Estimated by a model fitted to DFT

| Crystal | Functional | Remark | Work of separation [J/m²] |
|---|---|---|---|
| I4/mmm TiAl3(101) on Pnma CaH2(100) | ML-estimated r²SCAN+rVV10 | this method failed a lab check: work of separation | 1.67 |
| tetragonal NbPd3 (112) grown on TiSi2 (010) [Fddd] | ML-estimated r²SCAN+rVV10 | - | 3.63 |
| Fm-3m Cu(100) on Pm-3m VRh3(100) | ML-estimated r²SCAN+rVV10 | - | 3.93 |
| Pd (001) on LaGaO3 (120) | ML-estimated r²SCAN+rVV10 | this method failed a lab check: a work of adhesion's change between two substrates | 1.42 |
| hexagonal NiAs (10-10) grown on monoclinic ScTaO4 (110) | ML-estimated r²SCAN+rVV10 | this method failed a lab check: work of separation | 0.6 |
| Im-3m W(110) on Pm-3m TbMg(100) | ML-estimated r²SCAN+rVV10 | - | 3.37 |
| rock-salt InTe (111) grown on rhombohedral Bi2Te3 (0001) | ML-estimated r²SCAN+rVV10 | this method failed a lab check: work of separation | 0.54 |
| orthorhombic Zr2Se (100) grown on hexagonal YGa2 (11-20) | ML-estimated r²SCAN+rVV10 | - | 1.71 |